Rough figures, taken from calculations and perturbed at random

We ran approximate HSE06 on a nearest-neighbor pair of Ti at a Zr site and substitutional Sc on the Zr sublattice in monoclinic ZrO2 and found that its fixed-charge binding energy (q = -2) is 0.17 eV.

When a nearest-neighbor pair of Al at a Zr site and an Al_Hf substitution in HfZrO4 (Pc) (an ordered alloy) is calculated with approximate HSE06 (remark: the host may rearrange around Al_Hf–Al_Zr(0); the host may rearrange around Al_Hf(+1); the host may rearrange around Al_Zr(+1)), the pair binding energy for a Fermi level at the host's own trapped hole's level is 0.61 eV.

We ran approximate HSE06 on one Fe atom in place of a host Ga atom adjacent to the Be-on-Ga substitution in wurtzite GaN (P63mc) and found that its binding energy (positive if they attract) (Be_Ga(-1) + Fe_Ga(-1) → Be_Ga–Fe_Ga(-2)) is -0.75 eV.

We ran approximate HSE06 on Ba occupying one Hf site directly beside one N atom in place of a host O atom in monoclinic HfO2 (remark: the host may rearrange around Ba_Hf–N_O(+3); the host may rearrange around Ba_Hf(0); the host may rearrange around N_O(+3)) and found that its binding energy of the pair in charge state +3 is 3.42 eV.